Estimated by a model fitted to DFT

## AgYTe2 (101)/ThS2 (001) interface
estimated r2SCAN+rVV10 results
work per unit area to separate the interface into two free surfaces: 1.12 J/m²